Estimated by a model fitted to DFT

{"compound": "tetragonal Pt2Si(100) with an orthorhombic CaAg(001) overlayer", "method": "ML-predicted r²SCAN+rVV10", "work of separation [J/m²]": 2.36}
{"compound": "P21212 Pd7Se4(110) on P-3m1 MgAl2C2(10-11)", "method": "ML-predicted r²SCAN+rVV10", "remark": "this method failed a lab check: work of separation", "work of separation [J/m²]": 1.9}
{"compound": "Im-3m W(111) on P6322 Ni3N(0001)", "method": "ML-predicted r²SCAN+rVV10", "work of separation [J/m²]": 5.24}
{"compound": "cubic Pd3Sn(110) with an orthorhombic Hf3AlN(001) overlayer", "method": "ML-predicted r²SCAN+rVV10", "work of separation [J/m²]": 4.12}
{"compound": "P4/mmm NbIr(100) on F-43m InP(110)", "method": "ML-predicted r²SCAN+rVV10", "remark": "this method failed a lab check: work of separation", "work of separation [J/m²]": 3.06}
{"compound": "tetragonal CuGaS2(101) with an orthorhombic CdP2(110) overlayer", "method": "ML-predicted r²SCAN+rVV10", "work of separation [J/m²]": 1.06}
{"compound": "cubic V3Ge(100) with a rock-salt ThGe(100) overlayer", "method": "ML-predicted r²SCAN+rVV10", "work of separation [J/m²]": 2.52}
{"compound": "cubic Co2MnGa(110) with a CrSi2-type TaGe2(10-10) overlayer", "method": "ML-predicted r²SCAN+rVV10", "work of separation [J/m²]": 3.31}
{"compound": "cubic KBr(110) with a tetragonal CoPt(101) overlayer", "method": "ML-predicted r²SCAN+rVV10", "remark": "this method failed a lab check: work of separation", "work of separation [J/m²]": 0.54}
{"compound": "P-6m2 WN(10-10) on Im-3m Ir3Ge7(100)", "method": "ML-predicted r²SCAN+rVV10", "work of separation [J/m²]": 1.45}
{"compound": "orthorhombic WP2(021) with a tetragonal FePt(101) overlayer", "method": "ML-predicted r²SCAN+rVV10", "work of separation [J/m²]": 2.45}
{"compound": "orthorhombic ZnGeN2(100) with a hexagonal ZnO(10-10) overlayer", "method": "ML-predicted r²SCAN+rVV10", "work of separation [J/m²]": 3.16}
{"compound": "hexagonal MoP(0001) with a tetragonal Sr2Nb5O9(001) overlayer", "method": "ML-predicted r²SCAN+rVV10", "work of separation [J/m²]": 2.72}
{"compound": "hexagonal Zr(10-10) with a rhombohedral PdCoO2(01-15) overlayer", "method": "ML-predicted r²SCAN+rVV10", "work of separation [J/m²]": 4.85}
{"compound": "orthorhombic Pb2OClF(111) with a tetragonal Bi2O2Se(101) overlayer", "method": "ML-predicted r²SCAN+rVV10", "work of separation [J/m²]": 1.04}
{"compound": "orthorhombic Ba2PdF6(100) with a NaCl-type HgPo(100) overlayer", "method": "ML-predicted r²SCAN+rVV10", "remark": "this method failed a lab check: work of separation", "work of separation [J/m²]": 0.45}